Crystal  Symmetry  Case  Theory  Remark  Result
Ni₀.₅Cu₀.₂₄Hf₀.₁₅Fe₀.₁₁ glass  -  -  ML-r2SCAN  a learned potential made the glass  formation energy -0.10 eV/atom
C10H6BrN3S  P-1  -  ML-HSE06  -  estimated band gap 3.18 eV
amorphous aluminum lanthanum boron oxynitride (Al₀.₄₉La₀.₃₁B₀.₂O₀.₇₁₉N₀.₅₂₁)  -  -  ML-r²SCAN+rVV10  a learned potential made the glass  Young's modulus 103 GPa
Fm-3m ZrN(100) on Pnma MoO3(100)  -  -  ML-r²SCAN+rVV10 with HSE06 band edges  this method failed a lab check  electron barrier 0.25 eV
amorphous silicon aluminum oxynitride (Si₀.₉₆Al₀.₀₄O₁.₀₉₅N₀.₅₉)  -  -  ML-r2SCAN  a learned potential made the glass  static dielectric constant 5.50
Co(0001) on AlN(11−20) (wurtzite structure)  -  -  ML-r²SCAN+rVV10 with HSE06 band edges  -  electron barrier 2.95 eV
Ag2CdSiTe3Se  P1  (110) surface  ML-r²SCAN+rVV10  -  surface energy 0.40 J/m2
amorphous Ta87Mo13 oxide  -  -  ML-r²SCAN+rVV10  a learned potential made the glass  Young's modulus 85 GPa